| crystal | method | interface energy [J/m²] |
|---|---|---|
| CuAl on 6H-SiC(000-1) | ML-r2SCAN meta-GGA | 1.99 |